# Learned estimates of DFT results for real and hypothetical materials (not simulated directly)

Calculations on Mn$_3$PtMgO$_8$ (P2/c) (for T = 300 K) with ML-r2SCAN+U yield a percent of heat-carrying phonon scattering due to four-phonon processes of 3.48.
Calculations on Y$_2$RbS$_4$ (Fd$\bar{3}$m) with ML-DFT-r2SCAN yield a Debye temperature from the mean phonon frequency of 325 K.
Calculations on EuGa3Ni8Sn3 (P4mm) with ML-DFT-r2SCAN yield a B/G ratio of 2.76.
With ML-r2SCAN+U, we obtain for HfZrFe4F16 (P-1) a gap to the next-higher conduction band in the same spin channel of 0.04 eV.
Calculations on Ta$_4$Sr$_3$O$_{12}$F$_2$ (R$\bar{3}$m) with ML-r2SCAN with spin–orbit coupling yield a SOC-corrected r2SCAN band gap of 3.76 eV.
Calculations on C$_{20}$H$_{12}$AgTa$_3$O$_3$ (P$\bar{1}$) with ML-r2SCAN+rVV10 shifted to the HSE06 gap yield a reciprocal dispersive power of 12.7.
With ML-r2SCAN+U, we obtain for Tb2CuO4 (terbium copper oxide) (Cmce) a bulk modulus of 147 GPa.
With ML-DFT-r2SCAN, we obtain for PtIr$_3$Mg$_{32}$Ce$_8$ (P$\bar{4}$3m) an ε$_2$^inter(1.25 eV) of 35.1.